Surrogate-model predictions

surrogate r²SCAN+rVV10 gives a cubic Mo3Si(111)/rhombohedral InSe(0001) stack (remark: this method failed a lab check: work of separation) a work of separation W_sep of 1.88 J/m².
surrogate r²SCAN+rVV10 gives Pnma Ni2Si(100) on Ima2 Ca2Al2O5(110) (remark: this method failed a lab check: work of separation) a work of separation W_sep of 1.38 J/m².
surrogate r²SCAN+rVV10 gives a hexagonal Ti2AlC(0001)/4H SiC(0001)B stack (remark: this method failed a lab check: work of separation) a work of separation W_sep of 6.49 J/m².
surrogate r²SCAN+rVV10 predicts that Na(110) on rock salt-structured NbN(110) (remark: this method has passed no lab check, and failed one on pairs that react) has a work of separation W_sep of 1.6 J/m².
surrogate r²SCAN+rVV10 predicts that a cubic Pd(110)/trigonal SnSe2(0001) stack (remark: this method failed a lab check: work of separation) has a work of separation W_sep of 1.98 J/m².
surrogate r²SCAN+rVV10 predicts that an orthorhombic OsP2(101)/monoclinic Ba2ZnO3(001) stack has a work of separation W_sep of 1.38 J/m².
surrogate r²SCAN+rVV10 gives a cubic MgAg(100)/orthorhombic Co2Si(100) stack a work of separation W_sep of 3.21 J/m².
surrogate r²SCAN+rVV10 gives a tetragonal In(110)/monoclinic AlNbO4(20-1) stack (remark: this method failed a lab check: work of separation) a work of separation W_sep of 0.33 J/m².
surrogate r²SCAN+rVV10 predicts that a hexagonal Zr5Ge3(0001)/cubic Pd(110) stack has a work of separation W_sep of 5.19 J/m².
surrogate r²SCAN+rVV10 gives Tl(0001) on W5Si3-structured W5Si3(101) (remark: this method has passed no lab check, and failed one on pairs that react) a work of separation W_sep of 1.7 J/m².
surrogate r²SCAN+rVV10 predicts that a cubic Nb(100)/cubic InSb(100) stack (remark: this method failed a lab check: work of separation) has a work of separation W_sep of 2.78 J/m².
surrogate r²SCAN+rVV10 predicts that a hexagonal Yb3Si5(10-11)/trigonal CaMg2Bi2(0001) stack (remark: this method failed a lab check: work of separation) has a work of separation W_sep of 1.19 J/m².
surrogate r²SCAN+rVV10 predicts that a hexagonal Pm(0001)/tetragonal FeGa3(101) stack (remark: this method failed a lab check: work of separation) has a work of separation W_sep of 3.03 J/m².
surrogate r²SCAN+rVV10 predicts that a cubic TiRe(110)/tetragonal NbIr(110) stack has a work of separation W_sep of 5.56 J/m².
surrogate r²SCAN+rVV10 gives a cubic AuZn(111)/trigonal Se(10-10) stack (remark: this method failed a lab check: work of separation) a work of separation W_sep of 1.02 J/m².
surrogate r²SCAN+rVV10 predicts that a hexagonal LaZn5(10-10)/cubic DyH2(111) stack has a work of separation W_sep of 1.62 J/m².